Machine-learning estimates, not calculations

| crystal | theory | remark | result |
|---|---|---|---|
| R-3c Zr3O(0001)/P6_3/mmc Ta2AlC(0001) junction | ML-estimated r2SCAN+rVV10 | - | interface separation energy 4.78 J m-2 |
| interface between Sn(100) and IrO2(100) | ML-estimated r2SCAN+rVV10 | this method has passed no lab check, and failed one on pairs that react | work of interfacial separation per unit area 2.29 J m-2 |
| P6_3/mmc RhTe(10-11)/Fm-3m AgCl(100) junction | ML-estimated r2SCAN+rVV10 | this method failed a lab check: work of separation | interface separation energy 0.83 J m-2 |
| P-3m1 HfTe2(0001)/I-42d CuBS2(110) junction | ML-estimated r2SCAN+rVV10 | this method failed a lab check: work of separation | interface separation energy 0.32 J m-2 |
| Fm-3m Au(110)/P-3m1 Zr5Te6(10-11) junction | ML-estimated r2SCAN+rVV10 | - | interface separation energy 1.62 J m-2 |
| Pnma CaSnO3(100)/Pnma LaGaO3(001) junction | ML-estimated r2SCAN+rVV10 | - | interface separation energy 3.1 J m-2 |
| Pm-3m ScPt(110)/P2_1/m Nb2Se3(10-1) junction | ML-estimated r2SCAN+rVV10 | - | interface separation energy 1.37 J m-2 |
| Fd-3m SrPd2(100)/P4_2/nmc ZrO2(001) junction | ML-estimated r2SCAN+rVV10 | this method failed a lab check: work of separation | interface separation energy 1.26 J m-2 |
| Pm-3m ScRh3(111)/P6_3mc AlN(11-20) junction | ML-estimated r2SCAN+rVV10 | this method failed a lab check: work of separation | interface separation energy 2.58 J m-2 |
| P4/mmm FePd(101)/P4/mmm MnPt(101) junction | ML-estimated r2SCAN+rVV10 | - | interface separation energy 3.73 J m-2 |
| Pm-3m ThRh3(110) on R-3m RbTmS2(10-14) | ML-estimated r2SCAN+rVV10 | this method failed a lab check: work of separation | interface separation energy 1.81 J m-2 |
| Pm-3m TiTc(100)/Pn-3m SiC2N4(100) junction | ML-estimated r2SCAN+rVV10 | this method failed a lab check: work of separation | interface separation energy 2.14 J m-2 |